# Machine-learning estimates for possibly hypothetical materials

crystal  symmetry  system  method  remark  result
MoMg3O6  Ia-3  -  ML-r2SCAN+U  -  estimated bandgap 2.8 eV
Cr5MgY2Ba8Se2  F222  -  ML-r2SCAN+rVV10  -  plasma energy 1.2 eV
Hg0.625Cd0.375Te/Hg0.25Cd0.75Te on CdTe(110)  -  -  ML-HSE06 + spin-orbit coupling  this method failed a lab check  valence band step from Hg0.25Cd0.75Te to Hg0.625Cd0.375Te 0.2 eV
InxGa1−xN (x = 0.0625)/InxAl1−xN (x = 0.0625) heterostructure grown on AlN(0001)  -  -  ML-HSE06 + spin-orbit coupling  this method failed a lab check  conduction band step from In0.0625Ga0.9375N to In0.0625Al0.9375N 1.2 eV
W12CuY11O48  C2/m  -  ML-r2SCAN+U  -  hole effective mass m_h* 9 m_e
Sr solute in Mo at 500 K  -  -  ML-DFT (r2SCAN)  -  grain-boundary segregation free energy ΔG_seg -2.2 eV
amorphous Ga3Ge10Si7Se80 (at.%)  -  -  an ML model of a learned potential  -  mass density (ρ) 3.9 g/cc
TlTcHBr6  P1  -  ML-hybrid DFT (HSE06)  -  estimated bandgap 2.3 eV
MgLa3Ge2  Immm  -  ML-DFT (r2SCAN)  -  estimated bandgap 0.0 eV
Cr4GaAlS8  F-43m  -  ML-DFT (r2SCAN)  without LO-TO splitting  highest-frequency Γ mode without LO–TO splitting 394 cm⁻¹
Co2BeO4  Pnma  lithium interstitial defect (Li_i)  ML-r2SCAN with HSE06 band edges  further charges may be stable  (+/0) thermodynamic transition level above the valence band edge 3.1 eV
Sb2Ag3  P-4m2  (0 0 1) face  ML-DFT (PBEsol)  -  WF 4.7 eV
Ga3RuCo2Zr3  P-62m  -  ML-DFT (r2SCAN)  -  rigidity modulus 69 GPa
fcc indium metal  -  Al in dilute solid solution  ML-DFT (r2SCAN)  -  enthalpy of dissolution of the solute from its elemental form 0.5 eV
Th4Li12KCs3O16  P21/m  -  ML-hybrid DFT (HSE06)  -  ε_inf 3.2
amorphous SnO2–SiO2–ZnO–MgO (52 mol% SnO2, 26 mol% SiO2, 15 mol% ZnO, 7 mol% MgO)  -  -  ML-DFT (r2SCAN)  a learned potential made the glass  static dielectric constant ε_0 11